Machine-learning estimates, not calculations

ML-r2SCAN+rVV10 predicts that orthorhombic SrZnO$_{2}$(100) deposited on rhombohedral Al$_{4}$C$_{3}$(0001) has a work of separation W$_{sep}$ of 1.15 J/m2.